formula  space group  system  theory  surface energy [J m-2]
Ca2Pd2Bi  Immm  (110) face  ML-r2SCAN+rVV10  0.9
BaZr2N3  Immm  (010) surface  ML-DFT (PBEsol)  1.1
Hf2FeAl3  P63/mmc  (11-26) surface  ML-DFT (r2SCAN)  2.0
Bi4Te3S3  R3m  (11-26) face  ML-r2SCAN+rVV10  0.5
Si6Ni2S5  P-3m1  (11-20) surface  ML-DFT (r2SCAN)  0.9
AlBiRhAu5  P-421m  (001) surface  ML-DFT (r2SCAN)  0.7
Ba2TiVO6  I4/mmm  (112) surface  ML-DFT (r2SCAN)  0.9
Rh3BAs  P63/mmc  (0001) surface  ML-DFT (r2SCAN)  1.5
ScRh2Pt  P4/mmm  (210) face  ML-RPBE  1.9
Ac2CoHfO6  P21/c  (101) face  ML-DFT (r2SCAN)  1.2
Ca3YbSc8O16  Pm  (101) face  ML-DFT (r2SCAN)  1.3
Mg12Zn3InTe16  R3m  (11-20) face  ML-DFT (r2SCAN)  0.4